Values estimated by a neural network for materials that may not exist (not calculations)

compound	symmetry	case	theory	surface energy [J/m²]
Si	R-3	(01-12) surface	ML-DFT (r2SCAN)	1.28
(101) monoclinic ordered La3PSe1.5S0.5 surface	C2/m, no. 12	-	ML-r²SCAN+rVV10	0.85
(31-2) monoclinic AgTi2NbTe6 surface	C2/m, no. 12	-	ML-DFT (r2SCAN)	0.18
(11-20) hexagonal SrOsO3 surface	P6_3cm, no. 185	-	ML-DFT (r2SCAN)	0.75
(100) tetragonal NiCu4O surface	P4/nmm, no. 129	-	ML-DFT (r2SCAN)	1.36
(103) tetragonal ZrTi2Si2 surface	I4/mmm, no. 139	-	ML-DFT (r2SCAN)	2.06
SrZn2Al2	P1	(111) surface	ML-DFT (r2SCAN)	0.95
MnCu2Y	Fm-3m	(211) surface	ML-DFT (r2SCAN)	1.28